Neural-network predictions for possibly hypothetical materials (not first-principles results):

tetragonal ordered Hf0.5Zr0.5O2 in I41md, at 300 K; ML-DFT-r2SCAN; phonon thermal conductivity parallel to c 11.4 W/(m·K)